Machine-learning estimates, not calculations

formula; functional; remark; interfacial work of separation [J/m^2]
cubic LuRh2(110) on a ζ-Fe2N-type V2C(110) substrate; ML-r2SCAN+rVV10; -; 5.59
P63/mmc MnBi(10-10) on Pm-3m PdCu3(110); ML-r2SCAN+rVV10; -; 2
Nb(110) coating on WC-terminated W2C(110); ML-r2SCAN+rVV10; this method has passed no lab check, and failed one on pairs that react; 4.92
P63/mmc Hf(10-10) on Immm Na2PtO2(001); ML-r2SCAN+rVV10; this method failed a lab check: work of separation; 1.45